Machine-learning estimates, not calculations

low quartz (SiO2), Li_Si-Li_Si pair by ML-HSE06 (remark: shallow levels aren't counted) => energy of the -5/-6 transition below the conduction band bottom 2.1 eV
anatase TiO2, C on Ti's site next to Mg on Ti's site by ML-estimated HSE06 => binding energy of the pair in charge state -2 0.41 eV
hexagonal GaN, substitutional Ge on the Ga site and the Cl interstitial on neighbouring sites by ML-estimated HSE06 (remark: shallow levels aren't counted) => thermodynamic charge transition level (+2/+1) from the valence band 1.81 eV
germanium, nearest-neighbour configuration of a single Si atom replacing Ge and an interstitial Cl atom by surrogate HSE06 => complex binding energy, Si_Ge(0) + Cl_i(+1) → Si_Ge–Cl_i(+1) 0.28 eV
HfSiO4, Fe in interstitial configuration [+2], zircon-type by estimated r2SCAN => migration barrier 0.55 eV
4H-SiC, nearest-neighbour pair of a single Zn atom replacing C and C at an interstitial site by ML-HSE06 => neutral-state association energy 3.51 eV
ZrO2 (P42/nmc), vacancy-mediated Mg_Zr (V_Zr partner) [-6], tetragonal by estimated r2SCAN => kinetic barrier to long-range diffusion 2.63 eV
bulk hexagonal BN, first-neighbour pair formed by one Fe atom in place of a host B atom and Si substituting for B by ML-predicted HSE06 => energy lowering upon pairing, Fe_B(0) + Si_B(+1) → Fe_B–Si_B(+1) 0.32 eV
GeO2 (P42/mnm), interstitial Co carrying total charge +1, rutile by ML-HSE06 => migration enthalpy 0.48 eV
diamond, Pd_C-Sb_C complex by estimated HSE06 => energy lowering upon pairing, Pd_C(+1) + Sb_C(+1) → Pd_C–Sb_C(+2) -0.65 eV
wurtzite ZnO, Na on Zn's site next to Zr on Zn's site by surrogate HSE06 => binding energy of the complex formed via Na_Zn(-1) + Zr_Zn(+2) → Na_Zn–Zr_Zn(+1) 1.06 eV
SnO2, W_i [+4], rutile by ML-predicted r2SCAN => long-range migration barrier 1.52 eV
zinc-blende InP, N at a P site beside I in place of one P atom by ML-predicted HSE06 => binding energy (positive if they attract) (I_P(0) + N_P(0) → I_P–N_P(0)) 0.23 eV
rock-salt MgO, As on O's site next to Ca on Mg's site by ML-predicted HSE06 => binding energy (positive if they attract) (As_O(0) + Ca_Mg(0) → As_O–Ca_Mg(0)) 0.07 eV
β-Ga2O3, Sn_Ga substitution paired with a Cl atom at an interstitial site by estimated HSE06 => defect-pair binding energy for Sn_Ga(+1) + Cl_i(0) → Sn_Ga–Cl_i(+1) -0.04 eV
zinc-blende GaSb, Be substituting for Ga directly beside a single N interstitial by ML-estimated HSE06 => binding energy (positive if they attract) (Fermi level at mid-gap) 0.28 eV